CuZr₂O₅ in C2/c was studied in ML-HSE06, where its estimated energy gap equals 3.63 eV.
The (101̄7) surface of Sn₂Mo₃O₈ in R3m (from the bulk band edges) was studied in ML-r²SCAN, where its ionization potential (IP) equals 5.54 eV.
Rb₂PrTe₂I in Cmc2₁ was studied in ML-r²SCAN+rVV10, where its electron band mass equals 0.87 m0.
Within ML-r²SCAN+rVV10 with HSE06 band edges, the P4₂/mnm MgF₂(100)/Pmn2₁ Cu₂MgSiS₄(010) interface is found to have a VBO (MgF₂ relative to Cu₂MgSiS₄) of -5.45 eV.